ML-DFT (r2SCAN) predicts that LaScCu4 (P6/mmm) has a VLT (10 nm film) of 39.2 %. ML-DFT (r2SCAN) gives ScMgAuZn (F-43m) a VLT (10 nm film) of 46.8 %. ML-r2SCAN+rVV10 predicts that ZnInTe (I4/mmm, #139) has a VLT (10 nm film) of 16.1 %. ML-DFT (r2SCAN) predicts that Nb<sub>3</sub>W<sub>5</sub> (R3m, #160) has a VLT (10 nm film) of 18.0 %. ML-DFT (r2SCAN) gives Ca<sub>2</sub>Y<sub>4</sub>Ga<sub>10</sub>Cu<sub>6</sub>Ge<sub>3</sub> (P4/mmm, #123) a VLT (10 nm film) of 22.2 %. ML-DFT (r2SCAN) predicts that ScIr5Al4 (P4/mmm) has a VLT (10 nm film) of 31.4 %. ML-r2SCAN+rVV10 gives MgInBi<sub>4</sub> (Cmcm, #63) a VLT (10 nm film) of 17.7 %. ML-DFT (r2SCAN) predicts that La<sub>2</sub>Ag<sub>5</sub>Si<sub>4</sub> (Cmce, #64) has a VLT (10 nm film) of 25.5 %.